Neural-network predictions:

O8 P2 Si1 Sr1 (C2/m) by ML-HSE06 => electronic polarizability α$_e$ 12 Å³ per formula unit